Machine-learning estimates, not calculations

corundum (Al2O3), Ag–C defect pair (Ag_Al–C_Al) by ML-predicted HSE06 -> pair binding energy (Ag_Al[0] + C_Al[+2] → (Ag_Al–C_Al)[+2], > 0 is attractive) 1.2 eV
4H-SiC, P–vacancy defect pair (P_C–Vac_C) by ML-estimated HSE06 -> pair binding energy (neutral pair from neutral constituents, > 0 is attractive) 1.81 eV